Estimates from a network trained on simulations for real and hypothetical materials.

crystal; space group; functional; Poisson ratio (ν)
Ba2TlS4; P21/m; ML-r2SCAN+rVV10; 0.300
In2 La1 Ni1 Rh1; P4/nmm; ML-DFT (r2SCAN); 0.369
Ga1 Mg5; P-62m; ML-DFT (r2SCAN); 0.316
Sc2Cd2Ag2AuIn; P-4m2; ML-DFT (r2SCAN); 0.360
Mg3PdW7Au6; P-31m; ML-DFT (r2SCAN); 0.337
Ag2 Au1 La6; P-3m1; ML-DFT (r2SCAN); 0.328
B2 O9 Pr2 Te1; P-1; ML-DFT (r2SCAN); 0.309
Al1 Co3 Sc2; P6_3/mmc; ML-DFT (r2SCAN); 0.351
Cl1 Fe1 O5 Te2; P2_1/c; ML-r2SCAN+U; 0.247
Cr1 Ge1 Ir1 Mn1; F-43m; ML-DFT (r2SCAN); 0.326
Ge1 Si1 Ta2; P4/mmm; ML-DFT (r2SCAN); 0.291
Mg3IrIn3Sn2; R3m; ML-DFT (r2SCAN); 0.346
Ca1 P10 Sb3; C2/m; ML-r2SCAN+rVV10; 0.245
Co1 Pd1 Sc1; Cmcm; ML-DFT (r2SCAN); 0.336
Mg4 Ni6 O40 Th15; Cmc2_1; ML-r2SCAN+U; 0.315
Ga4 Sn1 Zn5; Cm; ML-DFT (r2SCAN); 0.373